OsP2 (101) (Pnnm) with an YCuS2 (100) (Pnma) overlayer was studied in ML-r²SCAN+rVV10 with HSE06 band edges, where its valence band offset of YCuS2 with respect to OsP2 equals -0.8 eV.
Fm-3m Xe(100) on P63mc ZnS(0001)A [4H polytype] was studied in ML-r²SCAN+rVV10 with HSE06 band edges, where its valence band offset of Xe with respect to ZnS equals -1.0 eV.
ThOTe (001) (P4/nmm) with a BeO (10-10) (P6_3mc) overlayer was studied in ML-r²SCAN+rVV10 with HSE06 band edges, where its valence band offset of BeO with respect to ThOTe equals -2.9 eV.
CuGaS2 (110) (I-42d) with a LaOF (100) (P4/nmm) overlayer was studied in ML-r²SCAN+rVV10 with HSE06 band edges, where its valence band offset of LaOF with respect to CuGaS2 equals -2.5 eV.